Machine-learning estimates for known or invented materials (not simulated directly):

formula, symmetry, functional, remark, result
CaMg2Bi2, "P3m1, no. 156", ML-r2SCAN and r2SCAN+rVV10, -, electronic contribution to the dielectric constant 11.3
In0.9375Ga0.0625Sb0.25P0.75/Al0.375Ga0.625As0.125Sb0.875 interface on InP(001), -, ML-HSE06+SOC, this method failed a lab check, band offset CBM(Al0.375Ga0.625As0.125Sb0.875) − CBM(In0.9375Ga0.0625Sb0.25P0.75) 0.71 eV